A fitted model's guesses for known or invented materials

With ML-r2SCAN+rVV10, we obtain for amorphous BiGe (atomic ratio Bi:Ge = 71:29) (remark: a learned potential made the glass) a formation energy of 0.12 eV/atom. With ML-r²SCAN, we obtain for orthorhombic Ga5Pt6 (Cmmm) a formation energy of -0.60 eV/atom. With ML-r2SCAN+rVV10, we obtain for P63/mmc MoSe2(0001) on F-43m AlP(111)A (remark: this method failed a lab check) a work of separation of 0.45 J/m². Calculations on Fe3Pb on amorphous SiO2 with ML-r²SCAN (remark: a learned potential made the glass) yield a unrelaxed work of separation of 0.09 J/m².